Surrogate-model predictions

Task: estimate the surrogate r²SCAN+rVV10 result for Sb(0001) on a LiF(001) (rock salt type) substrate (remark: this method failed a lab check: a work of adhesion's change between two substrates).
Answer: ideal work of separation 0.24 J/m^2